Predictions of a model fitted to DFT for materials that may not exist (not calculations).

When a Nb3Ir/a-HfO2 stack is calculated with ML-r²SCAN (remark: a learned potential made the glass; this method failed a lab check), the effective work function is 3.78 eV.

We ran ML-r²SCAN on amorphous TiO2/La2O3-doped HfO2 (12.7 mol% TiO2 and 5.8 mol% La2O3) (remark: a learned potential made the glass) and found that its static dielectric constant is 20.7.

We ran ML-r²SCAN on HfGeSi [C2/c] and found that its mean linear thermal expansion at 300 K is 10.2 ppm/K.

When a Rh atom occupying a Li lattice site in alpha-trilithium borate is calculated with ML-r2SCAN with HSE06 band edges (remark: further charges may be stable), the transition level above valence band (+1/0) is 3.27 eV.

We ran ML-RPBE on the HfNb2Re(103) surface [Immm] and found that its adsorption energy of C by RPBE is 0.49 eV.

We ran ML-r2SCAN+rVV10 on a-Lu20Zr14.2Ta2.2O63.7 (remark: a learned potential made the glass) and found that its Young's modulus is 127 GPa.

We ran ML-r²SCAN on Zr6Ti2SiGe3N16 [Fd-3m] and found that its plasma frequency is 1.43 eV.

When BiIn4SnSe8 [Fmm2] is calculated with ML-r2SCAN+rVV10, the plasma frequency is 2.11 eV.

When LiZnGaSiP2S2 [P-42_1m] (temperature: 300) is calculated with ML-r²SCAN, the mean lattice thermal conductivity with one isotope of each element at 300 K by the Boltzmann equation in r2SCAN is 18.6 W/(m K).

We ran ML-r²SCAN on Ba2Pd3ZnSn4 [P-4m2] and found that its shear modulus is 23.6 GPa.

We ran ML-HSE06 + spin-orbit coupling on the InGaAs (56.25% In)/GaAs heterojunction on GaAs(001) (remark: this method failed a lab check) and found that its electron barrier from the first layer into the second is 0.41 eV.

When the K2PrSbS4(101) surface [P2_1] is calculated with ML-r2SCAN+rVV10 (remark: 4f levels left out), the ionization energy is 4.42 eV.